| Formula | Theory | Remark | Work of separation [J/m²] |
|---|---|---|---|
| Al(111) coating on Sr-terminated orthorhombic perovskite-type SrZrO$_{3}$(010) | ML-r2SCAN+rVV10 | this method failed a lab check | 1.0 |